Estimates from a network trained on simulations for known or invented materials (not calculations)

With an ML model of the study of a defect (r2SCAN+rVV10, against HSE06's band edges), we obtain for C on P's site in AgPS3 in P42/mnm (remark: further charges may be stable) a defect's formation energy in mid-gap, under the growth that favours it of 1.3 eV.

With ML-r2SCAN with HSE06 band edges, we obtain for a H interstitial (H_i) in melilite-type Ba2ZnGe2O7 (in the growth limit that most favours this defect) (remark: further charges may be stable) a formation energy with Fermi level in mid gap of 0.6 eV.